About these data: all values are estimated by a machine-learned model of the named method and are neither calculated nor measured. Some random noise has been added.

The sequential binding energy (energy with which the preformed neutral cluster holds one further neutral interstitial) for interstitial nickel trapped by a dopant-vacancy complex of composition In4V in diamond-cubic germanium, according to ML-DFT-HSE06, is 1.1 eV.
Property: segregation energy (dopant energy at the best interface site minus that inside the semiconductor); system: a-Al0.6Nd0.4O1.5 on Si(001) with substitutional gallium on the Si site at the interface (remark: an idealized interface; a learned potential made the glass); ML-DFT-r2SCAN value: -0.5 eV.
Turning to a complex of a substitutional Ca impurity at the Ge site and a Li interstitial defect in zinc-blende SiGe (F-43m, compositionally ordered alloy), the ML-DFT-HSE06 binding energy E_b (energy released on pairing) for neutral defects amounts to about 1.8 eV.
System: a complex of a N interstitial defect and vanadium replacing Ge in zinc-blende SiGe (F-43m, no. 216, atomically ordered alloy); functional: ML-DFT-HSE06; complex binding energy (positive if bound) for neutral pair from neutral constituents: about 2.64 eV.
In this work, the relaxed separation energy per unit area for the Ag(111)/α-cristobalite-type SiO2(101) stack with hydrogen at 7.3 atoms per nm² between the layers (remark: this method failed a lab check: a work of adhesion's change between two substrates) at the ML-r2SCAN+rVV10 level is 0.51 J/m².
